Estimates for ideal, clean interfaces

- orthorhombic VB (010) covered by cubic TbZn (110): ML-predicted r2SCAN+rVV10 interface separation energy 3.74 J m⁻²
- Fm-3m Ac(110) on Pm-3m Pd3Sn(111): ML-predicted r2SCAN+rVV10 interface separation energy 2.47 J m⁻²
- cubic YbIn (100) covered by hexagonal Ti₂AlC (0001): ML-predicted r2SCAN+rVV10 interface separation energy 3.31 J m⁻²
- Fm-3m Cu(100) on Fm-3m RbBr(100): ML-predicted r2SCAN+rVV10 (remark: this method failed a lab check: work of separation) interface separation energy 0.38 J m⁻²
- monoclinic Ni₃Sn₄ (001) covered by cubic HoTe (100): ML-predicted r2SCAN+rVV10 interface separation energy 1.46 J m⁻²
- trigonal GaAsO₄ (0001) covered by SiO₂ (101) (P4₁2₁2): ML-predicted r2SCAN+rVV10 interface separation energy 2.58 J m⁻²
- Pnma PdSi(011) on Cmcm BaPdS2(010): ML-predicted r2SCAN+rVV10 (remark: this method failed a lab check: work of separation) interface separation energy 1.48 J m⁻²
- Fm-3m AgCl(100) on F-43m BeTe(110): ML-predicted r2SCAN+rVV10 interface separation energy 0.76 J m⁻²